- hexagonal CdSe in P6_3mc, no. 186, cadmium-site gold (AuCd): ML-HSE06 hybrid DFT (remark: further charges may be stable) (+1/0) donor level above the valence band 0.19 eV
- orthorhombic ZnSb(010) on a zinc-blende ZnTe(110) substrate: ML-r2SCAN+rVV10 with HSE06 band edges valence band discontinuity ΔE_v (positive if higher in the film) 0.68 eV
- triclinic KH5C8N6 in P1, no. 1: ML-r2SCAN meta-GGA average linear thermal expansion coefficient at 300 K 28.1 ppm/°C
- triclinic Ca7CdO16 in P1, no. 1, (010) surface: ML-RPBE adsorption energy of CO calculated with the RPBE functional -0.85 eV